Predictions of a model fitted to DFT for possibly hypothetical materials.

CuRuO3 in P2/m was studied in ML-GGA-PBEsol, where its shear modulus equals 59 GPa.